These calculated values have been blurred a little, so none is exact

[approximate DFT-HSE06] monoclinic ZrO2, substitutional Si impurity at the Zr site adjacent to a substitutional N impurity at the O site: binding energy (positive if they attract) (N_O(+2) + Si_Zr(0) → N_O–Si_Zr(+2)) = 2.15 eV
[approximate DFT-HSE06] diamond-cubic Ge (space group Fd-3m), substitutional Si impurity adjacent to a substitutional Ga impurity: binding energy (positive if they attract) (Ga_Ge(-1) + Si_Ge(0) → Ga_Ge–Si_Ge(-1)) = -0.64 eV